Surrogate-model predictions

[ML-estimated HSE06] hexagonal La2O3 [P-3m1], C at a site normally held by O as a nearest neighbour of an extra Cr atom between lattice sites: binding energy of the +7 complex = -0.29 eV
[estimated HSE06] α-quartz SiO2, H_i interstitial beside P in place of one Si atom: binding energy evaluated at the conduction band's bottom = 0.09 eV
[ML-estimated HSE06] 2H-AlN, C-on-Al substitution directly beside In on the Al sublattice: binding energy (positive if they attract) (C_Al(-3) + In_Al(0) + 2 e⁻ → C_Al–In_Al(-5)) = 0.63 eV
[estimated HSE06] wurtzite GaN, nearest-neighbour configuration of the Ni_Ga substitutional defect and one Ca atom in place of a host Ga atom: stabilization energy of the pair in Ca_Ga(-1) + Ni_Ga(-1) → Ca_Ga–Ni_Ga(-2) = -0.37 eV